# Predictions of a model fitted to DFT (not simulated directly)

ML-r²SCAN run on film of RuAl on β-Ga2O3(-201) finished: interface energy = -0.54 J/m²